Approximate values: calculated results with some random noise added.

The approximate r2SCAN result for the migration barrier (within the (0 0 1) plane) of Au migration by the interstitial mechanism in YOF (R-3m, rhombohedral, charge -1) (remark: In r2SCAN a form with the displaced host atom further from the guest, or the host further rearranged, lies up to 0.4 eV below the lowest compact form) is about 0.38 eV.
With exchange and correlation described by approximate HSE06, the migration barrier (along [0 1 0]) for S migration by the interstitial mechanism in Ga2O3 (C2/m, β-phase, charge 0) is 0.6 eV.
Using approximate r2SCAN, we find that the migration barrier (along [0 1 0]) for Sn migration by the interstitial mechanism in Ga2O3 (C2/m, β-phase, charge +2) is about 1.56 eV.
The migration barrier (in all three dimensions) obtained with approximate HSE06 for diffusion of interstitial molybdenum in bixbyite Sc₂O₃ (No. 206, q = +2, unpaired electrons: 2) is about 2.4 eV.
For vacancy-mediated aluminum diffusion on the gallium sublattice in β-Ga₂O₃ (No. 12, q = -3) (remark: r2SCAN's barrier changed by -0.31 eV from the smaller supercell to the larger, so it may not be converged in the cell's size), the migration barrier (along [0 1 0]) at the approximate r2SCAN level of theory is about 1.98 eV.
According to approximate HSE06, the migration barrier (within the (0 0 1) plane) for Ni migration by the interstitial mechanism in SiC (P63mc, 4H, charge 0) equals 1.63 eV.
Based on approximate r2SCAN, the migration barrier (along [1 0 0]) for diffusion of interstitial sodium in ordered ferroelectric Hf₀.₅Zr₀.₅O₂ (No. 7, q = +1) is estimated at about 2.40 eV.
Result for diffusion of interstitial silicon in α-quartz GeO₂ (No. 152, q = 0) (remark: r2SCAN's barrier changed by +0.45 eV from the smaller supercell to the larger, so it may not be converged in the cell's size; In r2SCAN a form with the displaced host atom further from the guest, or the host further rearranged, lies up to 0.1 eV below the lowest compact form; At the highest saddle the closed shell isn't the lowest electronic state), approximate r2SCAN level, migration barrier (in all three dimensions): about 3.06 eV.
For vacancy-mediated calcium diffusion on the gallium sublattice in GaAs (q = -4) (remark: The guest and the vacancy have formal charges of one sign, so they may repel, and be kept together only by the definition; The r2SCAN search in 216 sites also met a path whose top is at only about 1.9 eV; The lowest form's or the saddle's largest moves, in the smaller cell and then in HSE06, add up to over 0.8 Å, so HSE06's value is less sure), the approximate r2SCAN migration barrier (in all three dimensions) is 2.22 eV.
The migration barrier (along [0 1 0]) for S migration by the vacancy mechanism in Al2O3 (C2/m, θ-phase, on O's site, paired with a vacancy of O, charge +2), according to approximate HSE06, is 1.79 eV.
When diffusion of interstitial iron in AlAs (q = 0, unpaired electrons: 2) is treated with approximate HSE06, the migration barrier (in all three dimensions) is about 0.70 eV.
Q: What is the approximate HSE06 migration barrier (along [0 0 1]) for diffusion of interstitial gold in α-quartz SiO₂ (No. 154, q = +1)? A: 0.4 eV.
For a system consisting of vacancy-mediated strontium diffusion on the germanium sublattice in rutile GeO₂ (No. 136, q = -6) (remark: The guest and the vacancy have formal charges of one sign, so they may repel, and be kept together only by the definition), the approximate r2SCAN migration barrier (along [1 1 0]) is about 2.80 eV.
